Formula; Symmetry; Method; Remark; Result
W5CuCo3In7Ta6; P-31m; ML-DFT-r2SCAN; -; plasma frequency 2.43 eV
Ta2PbS4 (110) surface; Pmc2_1; ML-DFT-r2SCAN; -; work function 4.32 eV
amorphous Ge36Se57Te7; -; ML-r2SCAN+rVV10; a learned potential made the glass; density 4.40 g/cm³
W4Lu2O15; P3; ML-r2SCAN+U; -; shear modulus 24.6 GPa